Surrogate-model predictions

According to estimated HSE06, La substituting for Al paired with Se at a N site in wurtzite AlN (P63mc) (remark: shallow levels aren't counted) has an energy of the +3/+1 transition above the valence band top of 0.37 eV.
According to ML-predicted HSE06, Si on B's site next to W on B's site in h-BN (P63/mmc) (remark: shallow levels aren't counted) has a transition level for 0/-1 relative to the VBM of 4.39 eV.
According to ML-estimated HSE06, substitutional Ag on the Al site next to Hf at a site normally held by Al in θ-Al2O3 (remark: shallow levels aren't counted) has a ε(+1/0) referenced to the valence band edge of 0.89 eV.
According to ML-estimated HSE06, S on O's site next to interstitial Fe in monoclinic HfO2 (remark: shallow levels aren't counted) has a +5/+4 level, VBM-referenced of 1.29 eV.
At the ML-estimated HSE06 level, B on the Si site paired with a C_i interstitial in hafnon, HfSiO4 (remark: shallow levels aren't counted) shows a thermodynamic charge transition level (-3/-5) from the valence band of 7.22 eV.
According to ML-estimated HSE06, one H atom in an interstitial position immediately neighbouring an extra Cu atom between lattice sites in low quartz (SiO2) (remark: shallow levels aren't counted) has a transition level above valence band (+2/0) of 3.42 eV.
At the ML-estimated HSE06 level, a complex of niobium on the germanium site and a H_i interstitial in rutile GeO2 (remark: shallow levels aren't counted) shows a +2/0 ionization level above the VBM of 3.55 eV.
At the estimated HSE06 level, a single Al atom replacing Ti directly beside the Hf_Ti substitutional defect in anatase TiO2 (I41/amd) (remark: shallow levels aren't counted) shows a transition level above valence band (+1/0) of 0.7 eV.
At the ML-predicted HSE06 level, a complex of a V_N vacancy and a Na_i interstitial in orthorhombic Si2N2O (remark: shallow levels aren't counted) shows a thermodynamic charge transition level (-1/-2) from the valence band of 6.03 eV.
At the ML-predicted HSE06 level, the Si vacancy with one C atom in an interstitial position as its nearest neighbour in silicon (remark: shallow levels aren't counted) shows a transition level above valence band (0/-1) of 0.93 eV.
According to ML-HSE06, Re on Zr's site next to interstitial F in monoclinic ZrO2 (P21/c) (remark: shallow levels aren't counted) has a thermodynamic charge transition level (-2/-3) from the valence band of 5.02 eV.
According to ML-HSE06, one C atom in place of a host Si atom as a nearest neighbour of Co at a site normally held by Si in 4H-SiC (remark: shallow levels aren't counted) has a transition level above valence band (-1/-2) of 2.01 eV.
According to ML-HSE06, O on the N sublattice with a single Ga interstitial as its nearest neighbour in wurtzite GaN (P63mc) (remark: shallow levels aren't counted) has a +2/+1 charge-state transition energy above the VBM of 2.5 eV.
According to surrogate HSE06, a complex of a C_Y substitution and substitutional Cl on the O sublattice in cubic Y2O3 (Ia-3) (remark: shallow levels aren't counted) has a 0/-2 thermodynamic level (from VBM) of 4.23 eV.
According to ML-estimated HSE06, the 1NN complex of Li occupying one Be site with P substituting for O in wurtzite BeO (remark: shallow levels aren't counted) has a transition level above valence band (0/-1) of 3.93 eV.
At the estimated HSE06 level, the nearest-neighbour pair of one Ta atom in place of a host Hf atom and In substituting for Zr in HfZrO4 (Pc) (an ordered alloy) (remark: shallow levels aren't counted) shows a -4/-5 charge-state transition energy above the VBM of 5.52 eV.